Rough figures, taken from calculations and perturbed at random.

Here the acceptor ionization energy (0/−) for O on Se's site next to P on Se's site in 2H-WSe2 (P63/mmc) is given by approximate DFT-HSE06 as -0.20 eV.
According to approximate DFT-HSE06, the ε(5+/4+) − Ev for the (N_O + Mg_Zn) complex in IGZO (InGaZnO₄) (P2/m, atomically ordered alloy) (remark: Mg_Zn–N_O(+5) has rearranged away from the named sites; Mg_Zn–N_O(+5) may not be converged; Mg_Zn–N_O(+4) has rearranged away from the named sites; Mg_Zn–N_O(+4) may not be converged) equals 0.0 eV.
For a V_Si center in beta-silicon nitride (remark: v_Si can rearrange into a lower defect), the approximate PBE0 acceptor ionization energy (0/−) is about 1.8 eV.
If you need the ε(0/2−) − Ev for the (Hᵢ + C_As) complex in zinc blende aluminum arsenide, approximate DFT-r2SCAN gives about 1.6 eV.
The ε(4+/2+) − Ev that approximate DFT-r2SCAN assigns to the (Hᵢ + Cl_O) complex in monoclinic zirconia is about -0.31 eV.
The ε(2+/+) − Ev obtained with approximate DFT-r2SCAN for Bi on Si's site next to a vacancy of Si in diamond cubic Si (Fd-3m) (remark: at or just beyond a band edge in HSE06) is about -0.2 eV.
The ε(4+/2+) − Ev for the (N_C + F_C) complex in 4H-silicon carbide (P6₃mc) (remark: F_C–N_C(+4) may not be converged), according to approximate DFT-r2SCAN, is 0.3 eV.
Q: What is the approximate PBE0 ε(+/0) − Ev for the (W_In + Li_Zn) complex in IGZO (InGaZnO₄) (P2/m, atomically ordered alloy)? A: 3.31 eV.
We consider the (Sn_Ga + Li_Zn) complex in IGZO (InGaZnO₄) (P2/m, atomically ordered alloy), for which the approximate PBE0 ε(2+/+) − Ev is 0.1 eV.
The value we adopt for the approximate DFT-r2SCAN ε(−/2−) − Ev of Li on Ga's site next to Sc on Ga's site in wurtzite GaN (P63mc) is 0.63 eV.
Here the ε(2+/+) − Ev for N on O's site in HfZrO4 (Pc, an ordered alloy) is given by approximate DFT-r2SCAN as about 1.2 eV.
Checked the approximate PBE0 ε(+/−) − Ev for a Hᵢ center in cubic yttrium oxide (Ia3̄) and got 3.92 eV.
The short answer is that the approximate DFT-r2SCAN ε(−/2−) − Ev for the (V_O + In_Hf) complex in monoclinic hafnium oxide is about 4.86 eV.
With exchange and correlation described by approximate PBE0, the ε(3+/2+) − Ev for Mo on In's site next to Sn on In's site in bixbyite In2O3 (Ia-3) is 2.55 eV.
This section concerns F on O's site next to a vacancy of Y in cubic Y2O3 (Ia-3) (remark: the host may rearrange around F_O–v_Y(+1)), whose ε(+/2−) − Ev in approximate DFT-r2SCAN is 1.10 eV.
Checked the approximate DFT-r2SCAN acceptor ionization energy (0/−) for the (Ta_Mo + Cl_S) complex in molybdenite (molybdenum disulfide) (P6₃/mmc) and got 0.55 eV.
Property: ε(2+/0) − Ev; system: the (Se_As + O_As) complex in zinc blende gallium arsenide (remark: the host may rearrange around O_As–Se_As(0)); approximate DFT-HSE06 value: about 0.45 eV.
[approximate DFT-HSE06] The acceptor ionization energy (0/−) for the (V_N + O_N) complex in β-silicon nitride is about 4.5 eV.
